Approximate values: calculated results with some random noise added.

The approximate HSE06 hybrid DFT data give the pair binding energy (energy released on pairing) for neutral defects for a defect pair of a La-for-Hf substitution and an O vacancy (La_Hf–V_O) in HfZrO₄ (hafnium zirconate) (Pc, #7, an ordered alloy) as about 4.49 eV.
The approximate HSE06 hybrid DFT data give the pair binding energy (energy released on pairing) for neutral defects for Ga on As's site next to Ga on As's site in zinc-blende GaAs (F-43m) as 0.69 eV.
Turning to a defect pair of a B-for-Ga substitution and a H interstitial defect (B_Ga–Hᵢ) in wurtzite gallium(III) nitride, the approximate HSE06 hybrid DFT pair binding energy (energy released on pairing) for neutral defects amounts to 1.48 eV.
We consider a defect pair of a Ba-for-Hf substitution and a H interstitial defect (Ba_Hf–Hᵢ) in monoclinic hafnium dioxide (remark: the host may rearrange around Ba_Hf(0)), for which the approximate HSE06 hybrid DFT pair binding energy (energy released on pairing) for neutral defects is about 4.27 eV.
In this work, the pair binding energy (energy released on pairing) for neutral defects for Ge on Si's site next to Mg on Si's site in 4H-SiC (P63mc) at the approximate HSE06 hybrid DFT level is about 0.3 eV.
The pair binding energy (energy released on pairing) for neutral defects obtained with approximate HSE06 hybrid DFT for a defect pair of a C-for-O substitution and a Ta-for-Zr substitution (C_O–Ta_Zr) in monoclinic zirconium oxide is about 2.86 eV.
The pair binding energy (energy released on pairing) for neutral defects obtained with approximate HSE06 hybrid DFT for a defect pair of a Ge-for-Si substitution and a C vacancy (Ge_Si–V_C) in 4H-carborundum (P6₃mc, #186) is -0.18 eV.
The short answer is that the approximate HSE06 hybrid DFT pair binding energy (energy released on pairing) for neutral defects for a defect pair of a N-for-Se substitution and a N-for-Se substitution (N_Se–N_Se) in 2H-tungsten(IV) selenide is 0.19 eV.
